# Learned estimates of DFT results for known or invented materials

ML-HSE06 run on rubidium lanthanum tungstate (RbLaW₂O₈) (C2/m, No. 12), (001)-oriented surface, from the bulk band edges finished: VBM depth below vacuum = 6.07 eV
ML-HSE06 run on AsP₂ (Pnma, No. 62), (001)-oriented surface, from the bulk band edges finished: VBM depth below vacuum = 5.46 eV
ML-r2SCAN run on BaPd2O4 (P21/m), (001) surface, from the bulk band edges finished: VBM depth below vacuum = 2.25 eV
ML-HSE06 run on SrIn2P2 (P21/m), (100) surface, from the bulk band edges finished: VBM depth below vacuum = 4.30 eV